ML-HSE06 predicts that La3InO6 (R3, #146) has an estimated bandgap of 4.71 eV.

ML-r2SCAN and r2SCAN+rVV10 predicts that CaMo2O5(SeO3)2 (P-1) has a static dielectric constant of 11.9.